crystal & theory & remark & static dielectric constant \\
\hline
Al$_{0.75}$Li$_{0.25}$O$_{1.25}$ glass & ML-DFT (r2SCAN) & a learned potential made the glass & 8 \\
Zn$_{0.68}$In$_{0.18}$Hf$_{0.08}$Sn$_{0.06}$O$_{1.23}$ glass & ML-DFT (r2SCAN) & a learned potential made the glass & 15 \\
amorphous Ta66Sr20Hf10Si4 oxide & ML-DFT (r2SCAN) & a learned potential made the glass & 16 \\
Sn$_{0.37}$In$_{0.34}$Zr$_{0.29}$O$_{1.83}$ glass & ML-DFT (r2SCAN) & a learned potential made the glass & 17 \\
amorphous Hf59Zr32Mo9 oxide & ML-DFT (r2SCAN) & a learned potential made the glass & 20 \\
amorphous Si77Nb18Fe5 oxynitride with 18% N & ML-DFT (r2SCAN) & a learned potential made the glass & 6.7 \\
As$_{0.32}$P$_{0.49}$Te$_{0.19}$ glass & ML-DFT (r2SCAN) & a learned potential made the glass & 20 \\
P$_{0.54}$Bi$_{0.35}$Ta$_{0.11}$O$_{2.15}$ glass & ML-DFT (r2SCAN) & a learned potential made the glass & 14 \\
Ta$_{0.55}$Zr$_{0.45}$O$_{2.275}$ glass & ML-DFT (r2SCAN) & a learned potential made the glass & 21 \\
Zr$_{0.4}$Al$_{0.32}$Ga$_{0.23}$Hf$_{0.05}$O$_{1.725}$ glass & ML-DFT (r2SCAN) & a learned potential made the glass & 16 \\
tantalum silicon oxynitride glass (Si/(Ta+Si) = 0.1, N/(N+O) = 0.43) & ML-DFT (r2SCAN) & a learned potential made the glass & 23 \\
Si$_{0.54}$B$_{0.26}$Hf$_{0.14}$Ba$_{0.06}$O$_{1.81}$ glass & ML-DFT (r2SCAN) & a learned potential made the glass & 5.7 \\
La$_{0.4}$Al$_{0.29}$Si$_{0.24}$Hf$_{0.07}$O$_{1.655}$ glass & ML-DFT (r2SCAN) & a learned potential made the glass & 14 \\
amorphous Si60Mg33B7 oxide & ML-DFT (r2SCAN) & a learned potential made the glass & 5.7 \\
amorphous In41Ga35Sn24 oxide & ML-DFT (r2SCAN) & a learned potential made the glass & 14 \\
Sn$_{0.63}$Te$_{0.33}$Zr$_{0.04}$O$_{2}$ glass & ML-DFT (r2SCAN) & a learned potential made the glass & 16 \\
silicon magnesium boron oxynitride glass (Mg/(Si+Mg+B) = 0.29, B/(Si+Mg+B) = 0.26, N/(N+O) = 0.12) & ML-DFT (r2SCAN) & a learned potential made the glass & 6.0 \\
amorphous Hf54Ga19Ge15Ba12 oxide & ML-DFT (r2SCAN) & a learned potential made the glass & 15 \\
In$_{0.57}$Ga$_{0.27}$Sn$_{0.11}$Zn$_{0.05}$O$_{1.53}$ glass & ML-DFT (r2SCAN) & a learned potential made the glass & 15 \\
amorphous Hf75Ti15Ge10 oxide & ML-DFT (r2SCAN) & a learned potential made the glass & 19 \\
amorphous Al70Mg30 oxynitride with 21% N & ML-DFT (r2SCAN) & a learned potential made the glass & 9 \\
Hf$_{0.51}$B$_{0.22}$La$_{0.14}$Y$_{0.13}$O$_{1.755}$ glass & ML-DFT (r2SCAN) & a learned potential made the glass & 17 \\
amorphous Co53Si47 oxynitride with 35% N & ML-DFT (r2SCAN) & a learned potential made the glass & 10 \\
amorphous As16Zn31Ge17Se36 & ML-DFT (r2SCAN) & a learned potential made the glass & 15 \\
Ge$_{0.24}$Te$_{0.6}$S$_{0.16}$ glass & ML-DFT (r2SCAN) & a learned potential made the glass & 21 \\
In$_{0.54}$Si$_{0.46}$O$_{1.73}$ glass & ML-DFT (r2SCAN) & a learned potential made the glass & 10 \\
Si$_{0.4}$Ga$_{0.33}$Hf$_{0.27}$O$_{1.835}$ glass & ML-DFT (r2SCAN) & a learned potential made the glass & 9 \\
Zr$_{0.49}$Te$_{0.29}$Se$_{0.22}$ glass & ML-DFT (r2SCAN) & a learned potential made the glass & 20 \\
amorphous Ge20Ag9S71 & ML-DFT (r2SCAN) & a learned potential made the glass & 8 \\
amorphous Ge20Ag57As23 & ML-DFT (r2SCAN) & a learned potential made the glass & 23 \\
aluminum lanthanum oxynitride glass (La/(Al+La) = 0.44, N/(N+O) = 0.5) & ML-DFT (r2SCAN) & a learned potential made the glass & 19 \\
amorphous Si57B28Mg15 oxide & ML-DFT (r2SCAN) & a learned potential made the glass & 4.5 \\